Estimates from a network trained on simulations (not simulated directly).

At the ML-r2SCAN level, Eu3MnAlS7 (europium manganese aluminum sulfide) (space group P63) shows a vibrational free energy at 200 K of 13.6 meV per atom.

According to ML-r2SCAN+rVV10, PbHfSe3 (lead hafnium selenide) (space group Pnma) has a vibrational free energy at 298 K of -54 meV per atom.

At the ML-r2SCAN level, Zn4PtSn3 intermetallic (space group Pmm2) shows a Drude plasma energy (maximum over directions) of 7.13 eV.

According to ML-r2SCAN+U, NiNbF6 (nickel niobium fluoride) (space group P-1) has a single-crystal elastic constant C66 of 27.6 GPa.